# Values estimated by a neural network for known or invented materials

Task: estimate the ML-r2SCAN+rVV10 with HSE06 band edges result for bcc Mo(110) on an orthorhombic AlInN₂(010) [wurtzite (10-10)] substrate, coincidence cell 4 (remark: this method failed a lab check).
Answer: n-type SBH 0.40 eV

Task: estimate the ML-DFT-r2SCAN result for largely disordered LaMo on a ZrO₂ substrate (remark: a learned potential made the glass; this method failed a lab check).
Answer: Φm,eff 3.50 eV

Q: What does ML-DFT-r2SCAN give for the (0001) surface of Ni15Au6Si (space group P3)?
A: The specific surface energy is 0.87 J/m².

Q: What does ML-DFT-r2SCAN give for FeGeBiAu₄ (space group P1̄, #2)?
A: The bulk modulus B is 88 GPa.

Q: What does ML-DFT-r2SCAN give for Y4Cu5As8 (space group Amm2)?
A: The predicted energy gap is 0.00 eV.

Q: What does ML-DD-RSH-CAM give for interstitial H in Sr2O(O3) (space group P42) (remark: further charges may be stable)?
A: The (+1/0) CTL above the VBM is 2.31 eV.

Q: What does ML-r2SCAN+rVV10 give for Pm-3m PdCu3(110) on Cmc21 Mg2PN3(100) (remark: this method failed a lab check)?
A: The work of interfacial separation is 1.70 J/m².

Task: estimate the ML-DFT-r2SCAN result for the (100) surface of TlCrAgO4 (space group Cmc21).
Answer: specific surface energy 0.24 J/m²

Q: What does ML-r2SCAN+rVV10 with HSE06 band edges give for Fm-3m BaO(100) on Fm-3m CaF2(110)?
A: The valence-band edge of the film above that of the substrate is 4.22 eV.

Q: What does ML-DFT-r2SCAN give for a neutral vacant N site in K₃MnN₃ (space group C2/m, #12) (N-rich)?
A: The formation energy is 1.50 eV.

Q: What does ML-DFT-r2SCAN give for MgSi on a HfO₂ substrate, interfacial oxygen 4.5 nm⁻² (remark: a learned potential made the glass)?
A: The unrelaxed work of adhesion is 3.40 J/m².

Task: estimate the ML-DFT-PBEsol result for PtInS₄ (space group P3, #143).
Answer: ρ(300 K) 135 μΩ·cm

Task: estimate the ML-DFT-r2SCAN result for Mg₄Rh₂SnAs (space group P6̄m2, #187).
Answer: modulus of elasticity in shear 45.6 GPa

Task: estimate the ML-DFT-r2SCAN result for non-crystalline Fe₄₈Ga₂₀B₃₂ (remark: a learned potential made the glass; the modulus is about 15% above a fully relaxed glass's).
Answer: tensile modulus 165 GPa

Q: What does ML-r2SCAN+rVV10 give for K₂Ba₂O₃ (space group C2/m, #12)?
A: The bulk modulus B is 32.9 GPa.

Task: estimate the ML-DFT-r2SCAN result for non-crystalline Fe₇₆La₁₀P₁₄ (remark: a learned potential made the glass; the modulus is about 15% above a fully relaxed glass's).
Answer: tensile modulus 105 GPa